Surrogate-model predictions

Within ML-HSE06, the S_N–Va_Ga pair in wurtzite GaN (space group P6₃mc, #186) is found to have a binding energy of the complex for n-type limit, E_F = E_c (isolated defects minus complex) of 2.9 eV. The Sn_Al–Cuᵢ pair in sapphire (Al₂O₃) was studied in ML-estimated HSE06, where its binding energy of the complex for Sn_Al• + Cuᵢ•• ⇌ (Sn_Al-Cuᵢ)••• (isolated defects minus complex) equals -0.9 eV. The Crᵢ–Oᵢ pair in HfO₂ (space group Pca2₁, #29) was studied in ML-estimated HSE06, where its binding energy of the complex for Crᵢ× + Oᵢ′′ ⇌ (Crᵢ-Oᵢ)′′ (isolated defects minus complex) equals 0.4 eV. Within surrogate HSE06, the P_Zn–Ta_In pair in InGaZnO₄ (space group P2/m, #10) (an ordered alloy) is found to have a binding energy of the complex for neutral defects (isolated defects minus complex) of -0.33 eV. S on O's site next to interstitial Cu in monoclinic ZrO2 (space group P21/c) was studied in ML-estimated HSE06, where its binding energy of the complex for S_O•••••• + Cuᵢ•• ⇌ (S_O-Cuᵢ)•••••••• (isolated defects minus complex) equals -1.81 eV. The Ga_P–P_In pair in zinc-blende InP was studied in ML-predicted HSE06, where its binding energy of the complex for Ga_P× + P_In•• ⇌ (Ga_P-P_In)•• (isolated defects minus complex) equals 1.26 eV. Within surrogate HSE06, the Ti_Hf–Zn_Zr pair in ordered Hf₀.₅Zr₀.₅O₂ (space group Pc, #7) (an ordered alloy) is found to have a binding energy of the complex for E_F = E_v + E_g/2 (isolated defects minus complex) of 0.29 eV. Within ML-HSE06, Sn on Si's site next to interstitial Mn in diamond cubic Si (space group Fd-3m) is found to have a binding energy of the complex for neutral defects (isolated defects minus complex) of 0.1 eV. Within estimated HSE06, Fe on Hf's site next to Fe on Si's site in HfSiO4 (space group I41/amd) is found to have a binding energy of the complex for Fe_Hf′′ + Fe_Si′′ ⇌ (Fe_Hf-Fe_Si)′′′′ (isolated defects minus complex) of -0.95 eV. Within estimated HSE06, the As_Zr–Fe_Zr pair in zircon (ZrSiO₄) is found to have a binding energy of the complex for neutral defects (isolated defects minus complex) of 2.95 eV. The B_W–N_S pair in 2H-WS₂ (space group P6₃/mmc, #194) was studied in surrogate HSE06, where its binding energy of the complex for B_W′ + N_S× ⇌ (B_W-N_S)′ (isolated defects minus complex) equals -0.06 eV. The Mn_Ga–Ti_Ga pair in monoclinic Ga₂O₃ was studied in ML-HSE06, where its binding energy of the complex for Mn_Ga′ + Ti_Ga× ⇌ (Mn_Ga-Ti_Ga)′ (isolated defects minus complex) equals 0.06 eV.